Estimates, from a fitted model

# ML-estimated band gap [eV]; ML-estimated formation enthalpy [eV/atom]; ML-estimated Debye temperature [K]; ML-estimated bulk modulus K [GPa]
LaCCl₆ | 5.55 -1.56 187 19.0
Pt₂MgCa₂O₇ | 2.10 -2.00 413 150
Y₂Sr₃TeO₉ | 4.23 -3.07 475 139
InNdS₃ | 1.64 -1.55 278 76
DyCu₃Te₄Pd₂ | 0.31 -0.58 185 68
CsTaW₀.₉₂S₀.₀₈O₆ | 3.53 -2.59 319 96
SnAg₂BaO₄ | 2.10 -1.55 241 76
SrKCuS3 | 1.52 -1.28 259 37.4
TeS₀.₁O₁.₉ | 3.51 -1.14 240 47.5
Ho₂K₁₀SiS₁₀ | 3.19 -1.64 230 26.1
Al6CdPb5S15 | 2.46 -0.97 221 34.4
VO₃ | 1.83 -2.12 416 51
Pb₁.₄Pd₀.₆SeO | 0.71 -0.74 165 55
In0.01Hg0.99S | 1.88 -0.27 138 26.4
Nb₀.₀₂V₀.₉₈Se [P-6m2, hexagonal] | 0.91 -0.93 344 95
Ge₀.₄₅Sn₀.₅₅Sb₄Te₇ | 0.36 -0.17 171 34.3
Ba1.98Ca0.02GdInS5 [Cmc21] | 2.91 -1.97 247 52
GaCaBO₃F₂ | 6.39 -3.09 485 89
MoTaCsO₆ | 3.25 -2.51 303 70
Zr₀.₉₇Mn₀.₀₃O₂ | 4.77 -3.76 586 182
NbSrS₂N | 1.27 -1.54 328 81
Cs3SmCl6 [R-3] | 6.20 -2.46 140 14.8
AgGa3As2Te0.1Se1.9 | 1.12 -0.45 257 62
BiBaO₂Br [I4/mmm, tetragonal] | 3.46 -2.11 188 40.3